ML estimates for real and hypothetical materials (not simulated directly):

compound, functional, remark, Schottky barrier Φ_n [eV]
Ag(100) contact to WS2(0001), ML-r2SCAN+rVV10 with HSE06 band edges, this method failed a lab check, 0.44
Cmcm ZrTe5(010) on P-3m1 CaI2(0001), ML-r2SCAN+rVV10 with HSE06 band edges, this method failed a lab check, 2.02
CoSn2(100) contact to In6WO12(0001), ML-r2SCAN+rVV10 with HSE06 band edges, this method failed a lab check, 0.18
Pm-3m Sc3InN(110) on I4/mmm Na4OI2(001), ML-r2SCAN+rVV10 with HSE06 band edges, this method failed a lab check, 0.41
Fe3Si(110) contact to BaSnO3(100), ML-r2SCAN+rVV10 with HSE06 band edges, this method failed a lab check, -0.41
Ag(110) contact to Na2S(111), ML-r2SCAN+rVV10 with HSE06 band edges, this method failed a lab check, 1.10
Ta2C(01-11) contact to K2HgO2(001), ML-r2SCAN+rVV10 with HSE06 band edges, this method failed a lab check, 2.29
TaMoN(001) contact to Cu2CdSiSe4(110), ML-r2SCAN+rVV10 with HSE06 band edges, this method failed a lab check, 0.20
"P63/mmc NiAs(10-10) on P63mc AlN(11-20), fit 2", ML-r2SCAN+rVV10 with HSE06 band edges, this method failed a lab check, 2.81
Ti3InN(111) contact to Ta3N5(001), ML-r2SCAN+rVV10 with HSE06 band edges, this method failed a lab check, 0.10
Fddd TiSi2(111) on F-43m SiGe(110), ML-r2SCAN+rVV10 with HSE06 band edges, this method failed a lab check, 0.69
Bi4Se3(0001) contact to trigonal La2O3(0001), ML-r2SCAN+rVV10 with HSE06 band edges, this method failed a lab check, 3.28
SrMg(110) contact to GdAlO3(100), ML-r2SCAN+rVV10 with HSE06 band edges, this method failed a lab check; 4f levels left out, 2.05
Ta3B2(111) contact to KNdS2(10-14), ML-r2SCAN+rVV10 with HSE06 band edges, this method failed a lab check; 4f levels left out, 0.45
Im-3m Cs(110) on P63/mmc Mg3BN3(10-10), ML-r2SCAN+rVV10 with HSE06 band edges, this method failed a lab check, 0.15
Co2AlSi2(0001) contact to Cu3PSe4(110), ML-r2SCAN+rVV10 with HSE06 band edges, this method failed a lab check, 0.52